Compound & Space group & Theory & Maximum longitudinal piezoelectric stress coefficient [C m⁻²] \\
\hline
La3MnAlSe7 & P63 & ML-r2SCAN and HSE06 & 1.58 \\
Ba2CaP2 & Cm & ML-r2SCAN+rVV10 and r2SCAN & 0.29 \\
tetragonal Ba2Ca2BiAsO & #107 & ML-r2SCAN+rVV10 and r2SCAN & 0.38 \\
monoclinic MgZnSe4 & #4 & ML-r2SCAN+rVV10 and r2SCAN & 0.18 \\
trigonal CoGeOSe & #143 & ML-DFT-r2SCAN & 0.75 \\
rhombohedral SrGa2Sb2O7 & #155 & ML-DFT-r2SCAN & 0.08 \\
MnInGaTe4 & I-4 & ML-r2SCAN+rVV10 and PBEsol+U & 0.10 \\
rhombohedral Zn3In2Se6 & #146 & ML-DFT-r2SCAN & 0.22 \\
tetragonal PtGaTaO6 & #102 & ML-PBEsol+U & 0.49 \\
monoclinic Cd2Zn2TeS3 & #5 & ML-r2SCAN+rVV10 and r2SCAN & 0.24 \\
Be2TeSe5 & Cm & ML-r2SCAN+rVV10 and r2SCAN & 0.55 \\
rhombohedral SrLi2Sb2O7 & #155 & ML-DFT-r2SCAN & 0.28 \\
monoclinic SrCaCoTeO6 & #7 & ML-r2SCAN+U and HSE06 & 0.29 \\
tetragonal K3TlTiO2F4 & #107 & ML-r2SCAN+rVV10 and r2SCAN & 1.00 \\
orthorhombic Ca2CdSbP & #36 & ML-r2SCAN+rVV10 and r2SCAN & 0.42 \\
tetragonal In5AgTe4Se4 & #111 & ML-r2SCAN+rVV10 and r2SCAN & 0.21 \\